According to ML-r²SCAN, HgSiO3 [R3c, #161] has an electronic permittivity of 5.2.

At the ML-r²SCANh level, SrCN2 [I4/mcm, #140] shows an electronic permittivity of 3.4.

At the ML-r²SCAN level, LaMg3N3 [P2/c] shows an electronic permittivity of 6.3.

At the ML-r²SCAN level, C12H18N4O2 [C2/c, #15] shows an electronic permittivity of 2.7.

According to ML-HSE, Al(SO4)F [C2/c, #15] has an electronic permittivity of 2.3.

At the ML-r²SCAN level, NaSn2(AsO4)3 [R-3] shows an electronic permittivity of 3.0.

At the ML-HSE level, CaAg2P4O12 [P4/nbm, #125] shows an electronic permittivity of 2.8.

According to ML-r²SCAN, Ga4GeP2Se [P2/m, #10] has an electronic permittivity of 11.